Surrogate-model predictions

According to surrogate HSE06, a pair made of an interstitial vanadium atom and a Sb substitutional on Al in sapphire (Al₂O₃) (remark: shallow levels aren't counted) has a transition level ε(0/-1) measured from the VBM of 6.39 eV.